ML estimates for materials that may not exist (not calculations):

formula & space group & functional & remark & result \\
\hline
ScCr$_6$GaGe$_5$ (scandium chromium gallium germanide) & No. 187 & ML-DFT-r2SCAN & - & bulk modulus 96 GPa \\
Y$_6$Mn$_3$Te$_3$P$_2$S$_5$ & No. 166 & ML-DFT-HSE06 & - & predicted bandgap energy 0.37 eV \\
ML MoSSe (Se side down)/NbS$_2$ & - & ML-r2SCAN+rVV10 & - & unrelaxed work of adhesion 0.36 J/m² \\
ZrSi$_2$(010) on an Al$_2$TiO$_5$(011) substrate & - & ML-r2SCAN+rVV10 & this method failed a lab check & ideal work of separation 1.52 J/m² \\